Machine-learning estimates, not calculations

P6<sub>3</sub>/mmc Ti<sub>2</sub>InN(0001) deposited on R-3m KLaO<sub>2</sub>(0001) | ML-estimated r²SCAN+rVV10 (remark: this method failed a lab check: work of separation) | ideal work of separation (W<sub>sep</sub>): 0.49 J/m2
Cmcm ZrSi<sub>2</sub>(001) deposited on Pnma Ni<sub>2</sub>Si(001) | ML-estimated r²SCAN+rVV10 | ideal work of separation (W<sub>sep</sub>): 3.76 J/m2
Cmm2 V<sub>2</sub>MoO<sub>8</sub>(010) deposited on R3c Ag<sub>3</sub>AsSe<sub>3</sub>(11-20) | ML-estimated r²SCAN+rVV10 | ideal work of separation (W<sub>sep</sub>): 0.59 J/m2
P6<sub>3</sub>/mmc PtSb(10-10) deposited on P6<sub>3</sub>/mmc Cr<sub>2</sub>AlC(10-10) | ML-estimated r²SCAN+rVV10 | ideal work of separation (W<sub>sep</sub>): 1.45 J/m2
Fm-3m Ni(100) deposited on P2<sub>1</sub> HfZrO<sub>4</sub>(001) [ferroelectric hafnia (100)] | ML-estimated r²SCAN+rVV10 (remark: this method failed a lab check: work of separation) | ideal work of separation (W<sub>sep</sub>): 2.12 J/m2
Ta<sub>2</sub>Si(112) (CuAl2 structure) covered by V(110) | ML-estimated r²SCAN+rVV10 (remark: this method has passed no lab check, and failed one on pairs that react) | separation work: 4.7 J/m2
Rh(001) on V-ended V3Si(001) (A15 structure) | ML-estimated r²SCAN+rVV10 (remark: this method has passed no lab check, and failed one on pairs that react) | separation work: 5.82 J/m2
KBr(110) (rock salt structure) covered by RuAl(110) | ML-estimated r²SCAN+rVV10 (remark: this method failed a lab check: a work of adhesion's change between two substrates) | separation work: 0.51 J/m2
Pm-3m Ni3Si(111) on Pnma SrCO3(100) | ML-estimated r²SCAN+rVV10 (remark: this method failed a lab check: work of separation) | ideal work of separation (W<sub>sep</sub>): 0.78 J/m2
Pm-3n Mo3Ge(110) on Pm-3m TmAu(110) | ML-estimated r²SCAN+rVV10 | ideal work of separation (W<sub>sep</sub>): 3.42 J/m2
P6<sub>3</sub>/mmc Cd(10-11) deposited on Fm-3m ThGe(100) | ML-estimated r²SCAN+rVV10 | ideal work of separation (W<sub>sep</sub>): 1.58 J/m2
R3m InGaZnO4(11-20) on I4/mmm Bi2O2Se(103) | ML-estimated r²SCAN+rVV10 | ideal work of separation (W<sub>sep</sub>): 1.03 J/m2
Im-3m Nb(110) deposited on Pnma SrZrO<sub>3</sub>(001) | ML-estimated r²SCAN+rVV10 (remark: this method failed a lab check: work of separation) | ideal work of separation (W<sub>sep</sub>): 2.06 J/m2
Pm-3m FeNi3(100) on Pm-3n V3Sb(100) | ML-estimated r²SCAN+rVV10 | ideal work of separation (W<sub>sep</sub>): 4.67 J/m2
Pnma Co<sub>2</sub>Si(001) deposited on Fm-3m Au(110) | ML-estimated r²SCAN+rVV10 | ideal work of separation (W<sub>sep</sub>): 2.89 J/m2
P42/mnm IrO2(100) on P63mc BeO(11-20) | ML-estimated r²SCAN+rVV10 (remark: this method failed a lab check: work of separation) | ideal work of separation (W<sub>sep</sub>): 0.38 J/m2